Estimated by a model fitted to DFT

compound  space group  case  functional  remark  result
2H-MoS2  -  Mg substituting for Mo paired with interstitial Li  ML-HSE06  shallow levels aren't counted  charge transition level (-1/-2) below the conduction band minimum 0.8 eV
diamond cubic Si  Fd-3m  Co_i defect adjacent to the H_i defect  estimated HSE06  -  stabilization energy of the pair in Co_i(+1) + H_i(-1) → Co_i–H_i(0) 1.27 eV
CaF2  Fm-3m  nearest-neighbor pair of a Co atom at an interstitial site and a vacant Ca site  ML-HSE06  shallow levels aren't counted  location of ε(-1/-2) above the valence band edge 8.23 eV
cubic BAs  F-43m  complex of a F_As substitution and Ge on the B site  ML-estimated HSE06  -  binding energy (positive if they attract) (F_As(-2) + Ge_B(+1) → F_As–Ge_B(-1)) 2.41 eV
wurtzite GaN  P63mc  nearest-neighbor pair of a N atom at an interstitial site and substitutional Cd on the Ga sublattice  ML-HSE06  -  fixed-charge binding energy (q = -1) 0.18 eV
2H-AlN  -  nearest-neighbor pair of P substituting for N and Na substituting for Al  ML-estimated HSE06  shallow levels aren't counted  ε(+4/+3) − E_V 0.87 eV
zinc-blende SiGe  -  P_Si-Co_i complex, an ordered alloy  ML-estimated HSE06  -  binding energy (positive if they attract) (P_Si(+1) + Co_i(+1) → P_Si–Co_i(+2)) -0.38 eV
HfZrO4  Pc  Ta_Hf substitution beside phosphorus substituting for oxygen, an ordered alloy  ML-predicted HSE06  shallow levels aren't counted  E(+2/0) − E_VBM 2.4 eV
4H-SiC  -  Mg_Si-Li_i complex  ML-predicted HSE06  -  energy gain upon Mg_Si(-1) + Li_i(+1) → Mg_Si–Li_i(0) 1.16 eV
ZnS  -  Hf(Zn) diffusing via V(Zn) with charge -2, zinc-blende  ML-HSE06  -  energy barrier for diffusion (excluding formation) 1.7 eV
cassiterite (SnO2)  -  Br at a site normally held by O paired with a vacancy left by a missing Sn atom at nearest-neighbour distance  surrogate HSE06  -  pair binding energy (Br_O(+3) + v_Sn(0) → Br_O–v_Sn(+3)) 4.78 eV
monoclinic ZrO2  P21/c  O on Zr's site next to Sr on Zr's site  surrogate HSE06  shallow levels aren't counted  -3/-4 level below the conduction band minimum 1.47 eV
HfO2  Pca21  one Ni atom in an interstitial position immediately neighbouring P substituting for Hf  surrogate HSE06  -  energy gain upon P_Hf(-3) + Ni_i(-2) → P_Hf–Ni_i(-5) 1.2 eV
cubic Sc2O3  -  C on Sc's site next to Hf on Sc's site  ML-HSE06  -  energy lowering upon pairing, C_Sc(+1) + Hf_Sc(+1) → C_Sc–Hf_Sc(+2) 0.33 eV
fluorite CeO2  -  Si substituting for O immediately neighbouring an extra K atom between lattice sites  ML-estimated HSE06  -  reaction energy gain for Si_O(0) + K_i(+1) → Si_O–K_i(+1) 0.35 eV
Si2N2O  Cmc21  interstitial Cd atom in charge state +2, orthorhombic  estimated r2SCAN  -  hopping barrier for long-range diffusion 0.71 eV
h-BN  -  Cu on B's site next to F on N's site  ML-estimated HSE06  shallow levels aren't counted  ε(-1/-2) referenced to the valence band edge 5 eV
alpha-Al2O3  R-3c  Fe substituting for Al directly beside one P atom in place of a host O atom  ML-estimated HSE06  -  energy gain upon Fe_Al(+1) + P_O(+3) → Fe_Al–P_O(+4) 1.28 eV
rutile TiO2  -  C_Ti-Mn_Ti pair  estimated HSE06  -  pair binding energy at total charge +1 0.38 eV
diamond  -  extra, interstitial nickel atom beside gallium at a carbon site  ML-HSE06  shallow levels aren't counted  0/-1 level, VBM-referenced 3.58 eV
quartz (SiO2)  P3221  interstitial Na next to an O interstitial  ML-HSE06  -  binding energy (Fermi level at the conduction band's bottom) 0.89 eV
HfSiO4  I41/amd  Y on the Si sublattice as a nearest neighbour of Re occupying one Hf site  ML-predicted HSE06  -  binding energy (positive if they attract) (Fermi level at the conduction band's bottom) -0.82 eV
zinc-blende InP  F-43m  O on P's site next to Zr on In's site  ML-HSE06  -  binding energy for all-neutral constituents 0.65 eV
Ga2O3  -  diffusing Y interstitials with charge +3, β-phase  ML-estimated r2SCAN  -  migration enthalpy 1.03 eV